formula & symmetry & method & mean electron effective mass [m_e] \\
\hline
LiHoO₂ & P2₁/c & ML-r²SCAN & 0.49 \\
Sb₂SiS₅ & P2₁ & ML-r²SCAN+rVV10 & 0.72 \\
Sr₁₉Br₂₀O₄ & P1 & ML-r²SCAN+rVV10 & 0.74 \\
C₁₈H₁₂N₂Ni₄ & P1̄ & ML-r²SCAN+rVV10 & 4.4 \\
Cs₂ScCr₂Ga₂S₈ & Cmcm & ML-r²SCAN & 2.05 \\
AcScO₃ & I4/mcm & ML-r²SCAN & 0.86 \\
CsRb₂AgGe₄ & P4̄ & ML-r²SCAN & 0.60 \\
CaCoNi₂P₃O₁₂ & P1 & ML-r²SCAN+U+rVV10 & 29 \\
Ba₃PuS₈ & Cmcm & ML-r²SCAN & 13.0 \\
Ca₅TiN₄F₂ & Amm2 & ML-r²SCAN & 0.64 \\
Li2AgBiCl6 & R3 & ML-r²SCAN & 1.38 \\
SrZnTeSe & I2₁2₁2₁ & ML-r²SCAN+rVV10 & 0.28 \\
In₅Ga₂Bi₃O₁₅ & P3̄m1 & ML-r²SCAN & 0.57 \\
LiCaCoH₆ & P6₃ & ML-r²SCAN & 0.98 \\
ThP₂O₇ (thorium pyrophosphate) & P4/nmm & ML-r²SCAN, without spin-orbit coupling, over all directions & 5.2 \\
Cs₂Li₄Ta₂FeSe₁₀ & P1̄ & ML-r²SCAN+rVV10 & 4.9 \\
Sr₂FeCu₃W₂SO₁₀ & Pc & ML-r²SCAN & 5.0 \\
C₇H₆BNO₂ & P2₁/c & ML-r²SCAN+rVV10 & 4.8 \\
Cs₂NaLiMo₂F₁₂ & Imma & ML-r²SCAN & 17.5 \\
LaAcNb₂O₈ & I4̄ & ML-r²SCAN & 3.4 \\
Mg₂₄CdZn₄Ni₃O₃₂ & I4/mmm & ML-r²SCAN+U & 0.89 \\
RaLu2Se4 & Pnma & ML-r²SCAN & 0.45 \\
Rb2CdSiTe4 & I-42m & ML-r²SCAN+rVV10 & 0.38 \\
C₇H₁₁NO₈Sr & P1̄ & ML-r²SCAN+rVV10 & 8.7 \\